| Formula | Symmetry | Case | Theory | Remark | Result |
|---|---|---|---|---|---|
| Ca3Pd6In2 | Im-3m | - | ML-r²SCAN | - | bulk modulus 76 GPa |
| Y3InTiS7 | P63 | - | ML-r²SCAN | - | predicted band gap 0.25 eV |
| a-Sb23Ge11As4Se62 | - | - | ML-r2SCAN+D3 | a learned potential made the glass | formation energy -0.17 eV/atom |
| BaNb6Cu2Sn6Pt3(01-18) | R-3m | - | ML-RPBE | - | adsorption energy of H by RPBE -0.68 eV |
| Ba5Zn5In | R-3m | neutral Ba vacancy, Ba-rich | ML-r²SCAN | - | formation energy 1.29 eV |
| AlP(001) with a RhTe2 overlayer | - | - | ML-r²SCAN | - | interface energy 0.75 J/m² |
| NbH10C4OS2Br3 | P1 | - | ML-HSE06 | - | predicted band gap 2.94 eV |
| ZrAuPdZn | I-4m2 | - | ML-r²SCAN | - | bulk modulus 152 GPa |
| Eu2MgNpO6 | P-1 | - | ML-r²SCAN | - | formation energy -3.29 eV/atom |
| Zn(0001) on HfO2(111) (baddeleyite structure) | - | - | ML-r2SCAN+rVV10 | this method failed a lab check | work of separation 0.60 J/m² |
| RbHf7N8 | R-3m | - | ML-r²SCAN | - | formation energy -1.77 eV/atom |
| OsP4 | P-1 | - | ML-r2SCAN+rVV10 | - | predicted band gap 1.21 eV |
| Tl3Bi2Cl9 | P321 | - | ML-HSE06 | - | electronic permittivity 3.98 |
| Al12Ga2Ni3Sn4Pd | F-43m | - | ML-r²SCAN | - | plasma frequency 3.93 eV |
| GaN(0001) with a Sr5Ge3 overlayer | - | - | ML-r2SCAN with HSE06 band edges | this method failed a lab check | electron barrier 0.57 eV |
| TaN(10-11) [P-62m]/cubic BAs(110) contact | - | - | ML-r2SCAN+rVV10 with HSE06 band edges | this method failed a lab check | electron barrier 1.28 eV |